These calculated values have been blurred a little, so none is exact

Within approximate HSE06, the Sn-on-Ga substitution and substitutional Ca on the Ga site side by side in wurtzite GaN (P63mc) is found to have a binding energy (positive if they attract) (Ca_Ga(-1) + Sn_Ga(+1) → Ca_Ga–Sn_Ga(0)) of 0.39 eV.
A vanadium substitutional on Si neighboring a Mg substitutional on Si in 4H-carborundum (P6₃mc) was studied in approximate HSE06, where its (-1/-2) charge transition level above the VBM equals 2.07 eV.